Surrogate-model predictions

With ML-estimated HSE06, we obtain for the first-neighbour pair formed by an extra N atom between lattice sites and one Re atom in place of a host Hf atom in monoclinic HfO2 (remark: shallow levels aren't counted) a -3/-4 level, VBM-referenced of 5.5 eV.
With ML-estimated HSE06, we obtain for C at an interstitial site and an interstitial Cr atom side by side in wurtzite ZnO (remark: shallow levels aren't counted) a ε(+3/+2) above the valence band maximum of 0.43 eV.
With surrogate HSE06, we obtain for a complex of B replacing a C atom and a H interstitial in cubic diamond (C) a binding energy for all-neutral constituents of 3.61 eV.
With estimated HSE06, we obtain for Te on O's site next to Zr on Sr's site in tetragonal SrTiO3 a complex binding energy with E_F at the conduction band's bottom of 0.43 eV.
With ML-predicted r2SCAN, we obtain for He migration by the interstitial mechanism in CoSi2 [Fm-3m] (fluorite-type) a diffusion barrier of 0.36 eV.
Calculations on Fe on the La sublattice paired with one Mo atom in place of a host La atom at nearest-neighbour distance in hexagonal La2O3 [P-3m1] with ML-estimated HSE06 (remark: shallow levels aren't counted) yield a transition level for +1/0 relative to the VBM of 2.64 eV.
Calculations on interstitial La carrying total charge +3 in cubic BN with ML-HSE06 yield a migration energy of 3.5 eV.
Calculations on migration of interstitial Ti in InGaZnO4 [P2/m] (ordered crystalline, charge +2) with estimated r2SCAN yield a long-range migration barrier of 1.1 eV.
With estimated HSE06, we obtain for interstitial C adjacent to one Sc atom in place of a host Al atom in theta-Al2O3 a binding energy (attraction positive) for Sc_Al(0) + C_i(-1) → Sc_Al–C_i(-1) of 0.58 eV.
Calculations on Ag migration by the interstitial mechanism in MgO [Fm-3m] (rock-salt, charge 0) with ML-predicted r2SCAN yield a migration energy of 0.38 eV.
With surrogate HSE06, we obtain for substitutional hafnium on the copper sublattice next to a Zn_Cu substitution in cuprite Cu2O (remark: shallow levels aren't counted) a thermodynamic charge transition level (+2/+1) from the valence band of 1.03 eV.
With estimated HSE06, we obtain for the Mg_Ti-Cu_i complex in anatase (TiO2) (remark: shallow levels aren't counted) a +3/+2 level relative to the VBM of 0.64 eV.
With surrogate HSE06, we obtain for the O_C-Sc_Si complex in 4H-SiC a binding energy (positive if they attract) (between neutral defects) of 3.86 eV.
With estimated HSE06, we obtain for a Zr_Sn substitution beside substitutional beryllium on the tin sublattice in α-SnO [P4/nmm] a binding energy at E_F = mid-gap of 0.14 eV.
Calculations on a single N interstitial immediately neighbouring B occupying one Be site in wurtzite BeO with estimated HSE06 yield a binding energy of the complex formed via B_Be(-3) + N_i(-3) → B_Be–N_i(-6) of -0.76 eV.
With ML-estimated HSE06, we obtain for Y on Al's site next to interstitial C in wurtzite AlN (remark: shallow levels aren't counted) a ε(+4/+2) referenced to the valence band edge of 0.74 eV.